ML-r²SCAN+rVV10 with HSE06 band edges predicts that 1L-SnSe2/graphite (remark: this method failed a lab check) has an n-type Schottky barrier height of 0.19 eV.
ML-r²SCAN+rVV10 with HSE06 band edges gives 1L-WSSe (S side down)/Ru (0001) (remark: this method failed a lab check) an n-type Schottky barrier height of 0.66 eV.
ML-r²SCAN+rVV10 with HSE06 band edges predicts that 1L-MoSSe (Se side down)/Au (110) (remark: this method failed a lab check) has an n-type Schottky barrier height of 0.74 eV.
ML-r²SCAN+rVV10 with HSE06 band edges predicts that monolayer arsenene on Pb(100) (remark: this method failed a lab check) has an n-type Schottky barrier height of 0.62 eV.
ML-r²SCAN+rVV10 with HSE06 band edges gives 1L-α-In2Se3 (octahedral In down)/TaS2 (remark: this method failed a lab check) an n-type Schottky barrier height of 0.65 eV.
ML-r²SCAN+rVV10 with HSE06 band edges gives 1L-MoSe2/CuZn (110) (remark: this method failed a lab check) an n-type Schottky barrier height of 0.58 eV.
ML-r²SCAN+rVV10 with HSE06 band edges predicts that 1L-SnSe/Pd (100) (remark: this method failed a lab check) has an n-type Schottky barrier height of 0.62 eV.
ML-r²SCAN+rVV10 with HSE06 band edges gives 1L-WSe2/CoSi2 (110) (remark: this method failed a lab check) an n-type Schottky barrier height of 0.86 eV.
ML-r²SCAN+rVV10 with HSE06 band edges predicts that 1L-Bi2Se3/Ru (10-10) (remark: this method failed a lab check) has an n-type Schottky barrier height of -0.45 eV.
ML-r²SCAN+rVV10 with HSE06 band edges gives 1L-GaTe/Ca2N (remark: this method failed a lab check) an n-type Schottky barrier height of 0.48 eV.
ML-r²SCAN+rVV10 with HSE06 band edges predicts that 1L-PtSe2/Ag (111) (remark: this method failed a lab check) has an n-type Schottky barrier height of 0.73 eV.
ML-r²SCAN+rVV10 with HSE06 band edges gives monolayer WS2 on Ru(10-10) (remark: this method failed a lab check) an n-type Schottky barrier height of 0.87 eV.
ML-r²SCAN+rVV10 with HSE06 band edges predicts that 1L-PbI2/ZrSiS (remark: this method failed a lab check) has an n-type Schottky barrier height of 0.59 eV.
ML-r²SCAN+rVV10 with HSE06 band edges predicts that monolayer ZrS3 on Cu(111) (remark: this method failed a lab check) has an n-type Schottky barrier height of 0.15 eV.
ML-r²SCAN+rVV10 with HSE06 band edges predicts that 1L-GeS/Au (110) (remark: this method failed a lab check) has an n-type Schottky barrier height of 1.02 eV.
ML-r²SCAN+rVV10 with HSE06 band edges predicts that 1L-PtS2/As (0001) (remark: this method failed a lab check) has an n-type Schottky barrier height of 0.43 eV.